Estimated by a model fitted to DFT

1. orthorhombic SrSn(010)/monoclinic YTaO4(001) interface: ML-r²SCAN+rVV10 (remark: this method failed a lab check: work of separation) work of separation 0.91 J/m²
2. hexagonal WS2(0001)/zircon-type ZrSiO4(110) interface: ML-r²SCAN+rVV10 work of separation 0.26 J/m²
3. F-43m ZnSe(100) on Fddd RuAl2(001): ML-r²SCAN+rVV10 work of separation 1.1 J/m²
4. tetragonal Ga2AsP(100) [zincblende (110)]/cubic PbS(100) interface: ML-r²SCAN+rVV10 work of separation 0.5 J/m²
5. tetragonal Cu2ZnGeSe4(101)/1:2 ordered perovskite Ba3MgNb2O9(10-12) interface: ML-r²SCAN+rVV10 work of separation 0.97 J/m²
6. hexagonal AuSn(10-11)/orthorhombic Ag2SiO3(001) interface: ML-r²SCAN+rVV10 (remark: this method failed a lab check: work of separation) work of separation 1.64 J/m²
7. rhombohedral Sr2NBr(0001)/rock-salt LiF(100) interface: ML-r²SCAN+rVV10 work of separation 0.14 J/m²
8. P-3m1 Ag2F(01-11) on I4/mmm Pt2Si(101): ML-r²SCAN+rVV10 work of separation 1.61 J/m²
9. hexagonal PtSn(10-10)/cubic CeO2(111) interface: ML-r²SCAN+rVV10 (remark: this method failed a lab check: work of separation) work of separation 0.88 J/m²
10. bct Pa(110)/orthorhombic RuB2(001) interface: ML-r²SCAN+rVV10 work of separation 5.35 J/m²
11. CeO2(110)–Re(0001) interface: ML-r²SCAN+rVV10 (remark: this method failed a lab check: a work of adhesion's change between two substrates) work of separation 1.82 J/m²
12. cubic TiRu(100)/cubic GaP(110) interface: ML-r²SCAN+rVV10 (remark: this method failed a lab check: work of separation) work of separation 3.09 J/m²